| compound | symmetry | functional | cohesion energy [eV atom⁻¹] |
|---|---|---|---|
| Se$_{20}$H$_{28}$S$_4$ | P$\bar{1}$ | ML-r2SCAN+rVV10 | 2.67 |
| ScNiSb | F-43m | ML-r2SCAN+rVV10 | 4.97 |
| LuSc$_4$Nb$_5$O$_{20}$ | P2/c | ML-DFT-r2SCAN | 7.02 |
| Li$_3$BC$_2$ | Cm | ML-DFT-r2SCAN | 4.53 |
| ScRhPtCu | P$\bar{1}$ | ML-DFT-r2SCAN | 5.50 |
| Y$_5$Fe$_4$In$_2$ | Cmmm | ML-DFT-r2SCAN | 4.12 |
| NaY(SeO$_3$)$_2$ | Pna2$_1$ | ML-DFT-r2SCAN | 4.62 |
| Si$_2$Bi$_5$As$_3$H$_{10}$ | P4/mmm | ML-r2SCAN+rVV10 | 2.65 |
| Sc$_5$Ta$_2$ReAgRh | P$\bar{3}$m1 | ML-DFT-r2SCAN | 5.52 |
| La4BiTaS2 | Cmcm | ML-r2SCAN+rVV10 | 5.68 |
| Sr$_2$Be$_2$Zn$_2$Sb$_2$Te$_2$Se | P1 | ML-r2SCAN+rVV10 | 3.44 |
| C$_{18}$H$_{26}$N$_4$O$_{10}$S$_2$ | P$\bar{1}$ | ML-r2SCAN+rVV10 | 4.65 |